Machine-learning estimates, not calculations

[ML-r2SCAN+rVV10] Pa-3 PdAs2(111)/P6_3mc CdS(0001)A stack (remark: this method failed a lab check: work of separation): separation work = 1.07 J/m^2
[ML-r2SCAN+rVV10] Ag(111) coating on CeO2(111) (remark: this method failed a lab check: a work of adhesion's change between two substrates): ideal work of separation (W_sep) = 0.9 J/m^2
[ML-r2SCAN+rVV10] P6_3/mmc NiSb(10-10)/P6_3/mmc Hf2S(10-10) stack: separation work = 1.3 J/m^2
[ML-r2SCAN+rVV10] Fd-3m NdMg2(111) on Fm-3m LaH2(111): separation work = 1.29 J/m^2
[ML-r2SCAN+rVV10] Fddd TiGe2(010) on P63/m Nb3S4(10-10): separation work = 1.52 J/m^2
[ML-r2SCAN+rVV10] R-3m Bi4Se3(0001)/Im-3m Cr(100) stack: separation work = 2.19 J/m^2
[ML-r2SCAN+rVV10] R-3c Ni3C(01-12) on R-3c MgCO3(10-14) (remark: this method failed a lab check: work of separation): separation work = 0.84 J/m^2
[ML-r2SCAN+rVV10] Pm-3m BaMoO3(100) on P42/mnm Ti2N(111): separation work = 3.95 J/m^2